Estimates, from a fitted model

compound | ML-estimated bulk modulus B [GPa]
CdBrF (P4/nmm, tetragonal) 41.1
Cr0.4Co0.6As0.83 126
Ga0.4851Ge0.0539Nb3Te4 (P63/m) 76
Be0.1Zn0.9Te 53
AlF2 33.3
Ce3ZrFe6Sb6P 90
CsNaTiF6 (Pbcn, orthorhombic) 25.1
PrAl6Mo10 177
ZnBrF 32.4
Cs13CoGe3O14 30.8
F 4.01
Ce0.9Zr0.1O6 (Pm-3m, cubic) 30.7
PrRu4Y12 56
K6NiI8 12.4
PRhO4 85
Al0.05In1.95TeC 66
Pd2SO4F4 (P2_1/c, monoclinic) 27.8
HfC0.8219Si0.145 209
BC 229
ScPS4 27.6
Mo3S2N 151
Ta0.17W0.83B 347
Cr5Si2As3 113
Cl12CrLi3Pb3 25.5